Approximate values from a learned model for real and hypothetical materials (not simulated directly).

Ta(110) in contact with lithium niobate-type LiTaO3(11−20) | ML-r²SCAN+rVV10 with HSE06 band edges | electron barrier: 1.1 eV
Ir(001) in contact with rock salt-type KCl(001) | ML-r²SCAN+rVV10 with HSE06 band edges | electron barrier: 3.2 eV
Cu(001) in contact with orthorhombic perovskite-type CaTiO3(100) | ML-r²SCAN+rVV10 with HSE06 band edges | electron barrier: 0.2 eV
Cu(111) in contact with wolframite-type ZnWO4(010) | ML-r²SCAN+rVV10 with HSE06 band edges | electron barrier: 0.7 eV
CoAl(110) in contact with ilmenite-type MgTiO3(0001) | ML-r²SCAN+rVV10 with HSE06 band edges | electron barrier: 1.9 eV
Rh(111) in contact with scheelite-type HfGeO4(001) | ML-r²SCAN+rVV10 with HSE06 band edges | electron barrier: 2.3 eV
Ir(111) in contact with scheelite-type CaMoO4(112) | ML-r²SCAN+rVV10 with HSE06 band edges | electron barrier: 1.2 eV
Pt3Sn(111) in contact with orthorhombic perovskite-type LaScO3(100) | ML-r²SCAN+rVV10 with HSE06 band edges | electron barrier: 3.0 eV
Pb(001) in contact with orthorhombic perovskite-type SrHfO3(001) | ML-r²SCAN+rVV10 with HSE06 band edges | electron barrier: 2.1 eV
TiAl(101) in contact with zircon-type YPO4(100) | ML-r²SCAN+rVV10 with HSE06 band edges | electron barrier: 3.1 eV
Ca(001) in contact with scheelite-type CaMoO4(001) | ML-r²SCAN+rVV10 with HSE06 band edges | electron barrier: 0.3 eV
Re(0001) in contact with scheelite-type BaWO4(101) | ML-r²SCAN+rVV10 with HSE06 band edges | electron barrier: 2.1 eV